Neither calculated nor measured, every value below is a machine-learned model's estimate of what the named method would find. Some random noise has been added.

The bulk-to-interface segregation energy that ML-r2SCAN assigns to an interface between Rh2Sb and Si(001) containing an extra Hf atom between lattice sites (remark: an idealized interface) is -2.75 eV.
Note that the ML-r2SCAN segregation energy per atom (most stable interface position minus a position inside the semiconductor) for the amorphous SiO1.22N0.52/Si(001) interface with the Ga_Si substitutional defect (remark: an idealized interface; a learned potential made the glass) is 0.0 eV.
The solute segregation energy (energy with the dopant at its preferred interface site less that with it in the semiconductor) that ML-r2SCAN assigns to Se on the Si sublattice at the interface of amorphous ErLaO3 on Si(001) (remark: an idealized interface; a learned potential made the glass) is -1.1 eV.
With ML-r2SCAN, the solute segregation energy (energy with the dopant at its preferred interface site less that with it in the semiconductor) for the YPb3/Ge(001) interface with a single Ag interstitial (remark: an idealized interface) is about -1.9 eV.
For the Er/SiGe(001) interface with the P_Si substitutional defect (remark: an idealized interface), the segregation energy (negative when the best interface site is more stable than a site inside the semiconductor) at the ML-r2SCAN level of theory is -2.69 eV.
ML-r2SCAN bulk-to-interface segregation energy for the Zr5Ge3 (Mn5Si3 type)/Si(110) heterointerface hosting a single Ni interstitial (remark: an idealized interface): -2.10 eV.
Method: ML-r2SCAN; property: dopant segregation energy; structure: one Zr atom in an interstitial position at the interface between WB2 and Si(111) (remark: an idealized interface); value: -3.9 eV.
Turning to a single S atom replacing Si where TiB (relaxed from COD 9008946) meets Si(001) (remark: an idealized interface), the ML-r2SCAN energy of segregation (dopant at the optimal interface site minus dopant in the semiconductor) amounts to about -2.74 eV.
At the ML-r2SCAN level, the minimum segregation energy (interface minus semiconductor interior, at the most favourable site) for the Lu (hcp)/Si(110) interface with Bi substituting for Si (remark: an idealized interface) is -1.5 eV.
ML-r2SCAN | one B atom in place of a host Si atom at the interface of Si(111) with an overlayer of Pt2Ga3 (relaxed from COD 7221119) (remark: an idealized interface) | interface segregation energy (lowest-energy interface site minus semiconductor bulk site) | about -0.6 eV
Using ML-r2SCAN, we find that the segregation energy per atom (most stable interface position minus a position inside the semiconductor) for the Mg-on-Ge substitution placed at the TaRu (relaxed from COD 1523017)-on-Ge(001) interface (remark: an idealized interface) is -2.9 eV.
The ML-r2SCAN prediction for the solute segregation energy (energy with the dopant at its preferred interface site less that with it in the semiconductor) of the Pt interstitial at the interface of Si(001) with an overlayer of amorphous HfO2 (remark: an idealized interface; a learned potential made the glass) is -0.9 eV.
In this work, the segregation energy (best interface site versus semiconductor bulk, negative values favour pile-up) for the F interstitial at the Si(111) face beneath a layer of La (remark: an idealized interface) at the ML-r2SCAN level is -3.9 eV.
